# Values estimated by a neural network for known or invented materials (not simulated directly)

ML-r2SCAN run on CsNa2TlF6 [R3] finished: effective hole mass = 23 m₀
ML-r2SCAN run on Tl₄Pa₂Li₃SeF₁₅ [Pnnm, no. 58] finished: effective hole mass = 4 m₀
ML-r2SCAN+rVV10 run on Sn₆InCa₇KTe₇O₄₂ [P3, no. 143] finished: effective hole mass = 16 m₀
ML-r2SCAN run on NbTa₉O₂₅ [I4̄, no. 82] finished: effective hole mass = 6 m₀
ML-r2SCAN+rVV10 run on Cs2Ba2Te3 [R-3m] finished: effective hole mass = 1.4 m₀
ML-r2SCAN+rVV10 run on ScPTeSe3 [P-1] finished: effective hole mass = 1.1 m₀
ML-r2SCAN run on InTl₂CsF₆ [R3̄m, no. 166] finished: effective hole mass = 4 m₀
ML-r2SCAN+U run on ZnCa₂TeO₆ [C2/m, no. 12] finished: effective hole mass = 1.8 m₀
ML-r2SCAN run on HgBa₃O₄ [Pmn2₁, no. 31] finished: effective hole mass = 2.1 m₀
ML-r2SCAN+rVV10 run on MnFrSb [P4/nmm, no. 129] finished: effective hole mass = 0.7 m₀
ML-r2SCAN+rVV10 run on Al₅Sb₄P [P2₁, no. 4] finished: effective hole mass = 0.5 m₀
ML-r2SCAN+rVV10 run on Sr₄N₂ICl [R3̄m, no. 166] finished: effective hole mass = 13 m₀